Within ML-r²SCAN and r²SCAN+rVV10, Cs2NpPu2S6 (C2) is found to have a static dielectric constant of 12.3. Within ML-r²SCAN+rVV10 with HSE06 band edges, orthorhombic Mo2C (010)/tetragonal SnO (001) (remark: this method failed a lab check) is found to have an electron barrier of -0.10 eV. cubic Ba3Zn5Sc2O11 (No. 216) was studied in ML-DFT (r2SCAN), where its formation energy equals -2.52 eV per atom. monoclinic K4TiTe4 (No. 14) was studied in ML-DFT (r2SCAN), where its predicted band gap equals 1.85 eV. tetragonal Hf4FeNi (No. 97) was studied in ML-DFT (r2SCAN) (remark: without LO-TO splitting), where its highest zone-center phonon equals 235 cm⁻¹. Sc-doped Ni at 550 K was studied in ML-DFT (r2SCAN), where its free energy of segregation to grain boundaries equals -0.95 eV. Within ML-r²SCAN with hybrid band edges, a monolayer WS2 channel with an amorphous AlLaO3 dielectric (remark: a learned potential made the glass; this method failed a lab check) is found to have an electron barrier of 3.04 eV. monoclinic Ca3ZrZn3 (No. 11) was studied in ML-DFT (r2SCAN), where its predicted band gap equals 0.00 eV. Ru3Ti on an amorphous HfSiO4 substrate was studied in ML-DFT (r2SCAN) (remark: a learned potential made the glass), where its unrelaxed work of separation equals 1.69 J/m². rhombohedral HfTi4N5(10-14) (No. 166) was studied in ML-DFT (r2SCAN), where its surface energy equals 1.56 J/m². rock-salt TbTe (100)/rhombohedral KPrO2 (0001) was studied in ML-r²SCAN+rVV10 (remark: this method failed a lab check), where its work of separation equals 0.19 J/m². Within ML-DFT (r2SCAN), trigonal LiNaTiF6(11-24) (No. 163) is found to have a surface energy of 0.35 J/m². Within an ML model of a dielectric-dependent hybrid + SOC, the PbTi0.75Zr0.25O3/SrSnO3 heterojunction, coherently strained to (001)-oriented Sr0.5Pb0.5TiO3 (remark: this method failed a lab check) is found to have a hole barrier from the first layer into the second of 1.77 eV. Ge16S6Se36Te42 glass was studied in ML-r²SCAN with HSE06's shift (remark: a learned potential made the glass; this method failed a lab check), where its predicted Tauc gap equals 0.95 eV. Within ML-r²SCAN+rVV10 with HSE06 band edges, tetragonal Pd4Se (100)/cubic ZnAl2O4 (110) (remark: this method failed a lab check) is found to have an electron barrier of 2.89 eV. The (010) surface of SrMg2Ag3 (Cmcm) was studied in ML-DFT (r2SCAN), where its surface energy equals 0.74 J/m².